Machine-learning estimates, not calculations

{"compound": "monoclinic ZrO2", "system": "Cl replacing an O atom paired with S at an O site", "method": "ML-estimated HSE06", "charge-conserving binding energy for Cl_O(+1) + S_O(+4) → Cl_O–S_O(+5) [eV]": 0.09}
{"compound": "monoclinic HfO2", "system": "substitutional Fe on the Hf site directly beside As at a site normally held by Hf", "method": "ML-predicted HSE06", "pair binding energy (As_Hf(+1) + Fe_Hf(+1) → As_Hf–Fe_Hf(+2)) [eV]": 0.02}
{"compound": "4H-SiC", "space_group": "P63mc", "system": "complex of an Au_C substitution and S on the C site", "method": "ML-HSE06", "remark": "shallow levels aren't counted", "+1/0 ionization level above the VBM [eV]": 1.78}
{"compound": "α-quartz SiO2", "system": "nearest-neighbour pair of Ga at a site normally held by Si and interstitial H", "method": "estimated HSE06", "remark": "shallow levels aren't counted", "thermodynamic 0/-2 level above the valence band [eV]": 6.44}
{"compound": "θ-Al2O3", "system": "S substituting for O paired with a single As atom replacing Al at nearest-neighbour distance", "method": "estimated HSE06", "energy lowering upon pairing, As_Al(+2) + S_O(+2) → As_Al–S_O(+4) [eV]": -1.29}
{"compound": "wurtzite GaN", "system": "nearest-neighbour pair of a single Y atom replacing Ga and the S_N substitutional defect", "method": "ML-estimated HSE06", "binding energy in the neutral charge state [eV]": -0.15}